Approximate values: calculated results with some random noise added.

Next is Al3Zr on amorphous ZrO2 (remark: a learned potential made the glass), where approximate DFT (r2SCAN) puts the unrelaxed interfacial separation energy per unit area at 2.2 J m-2.
Q: What is the approximate DFT (r2SCAN) ΔE_m for 3D migration for F migration by the vacancy mechanism in TiN (Fm-3m, rock-salt, on N's site, paired with a vacancy of N)? A: 2.43 eV.
The hole Schottky barrier that approximate r2SCAN with HSE06 band edges assigns to CdSe (0001) contacted by RhGa (remark: this method failed its lab check) is 1.24 eV.
Q: What is the approximate hybrid DFT (HSE06) metastable E_c − ε(3+/2+) for a carbon atom occupying an oxygen lattice site in monoclinic HfO2? A: about 2.79 eV.
We report the approximate r2SCAN+rVV10 with HSE06 band edges CBO (SnSb2Te4 relative to HgCdO2) for the rhombohedral SnSb2Te4 (0001)/monoclinic HgCdO2 (010) heterointerface as -0.4 eV.
Next is a Σ27(552) grain boundary in Mo with substitutional S at both the loose and tight sites, where approximate r2SCAN (Ansatz, relaxing) puts the segregation energy normalised per defect at -2.27 eV.
As for a crystalline MgTa/a-Al2O3 gate stack (remark: a learned potential made the glass), the unrelaxed interfacial separation energy per unit area with approximate DFT (r2SCAN) comes out at 2.0 J m-2.
With exchange and correlation described by approximate hybrid DFT (HSE06), the binding energy E_b for N_O⁴⁺ + Sr_Hf²⁻ → (N_O–Sr_Hf)²⁺ (positive means attraction) for a nitrogen–strontium defect pair (N_O–Sr_Hf) in monoclinic HfO2 (P21/c) is 3.1 eV.
The entry for the rhombohedral Ga2O3 (0001)/rhombohedral AlF3 (10-11) heterointerface records the approximate r2SCAN+rVV10 with HSE06 band edges CBO (Ga2O3 relative to AlF3) as about -3.5 eV.
Property: energy at the top of the highest solute-atom jump; system: migration of the N_As–V_As pair in AlAs (-1 charge state); approximate DFT (r2SCAN) value: about 1.74 eV.
The approximate hybrid DFT (HSE06) data give the binding energy E_b for neutral pair from neutral constituents (positive means attraction) for a carbon–carbon defect pair (C_N–C_N) in sinoite (Si2N2O) as about -0.09 eV.
